Estimates for ideal, clean interfaces

Within surrogate r2SCAN+rVV10, R-3m PtCoO2(0001) on I4/mcm Ba3SiO5(112) (remark: this method failed a lab check: work of separation) is found to have an interfacial work of separation of 1.16 J/m^2.

β-W(110) grown on A15 Nb3Te(110) was studied in surrogate r2SCAN+rVV10, where its interfacial work of separation equals 5.89 J/m^2.

cubic FeNi3(110) grown on body-centered tetragonal In(101) was studied in surrogate r2SCAN+rVV10, where its interfacial work of separation equals 2.86 J/m^2.

Within surrogate r2SCAN+rVV10, cubic NbC(100) grown on cubic BaSnO3(100) (remark: this method failed a lab check: work of separation) is found to have an interfacial work of separation of 1.6 J/m^2.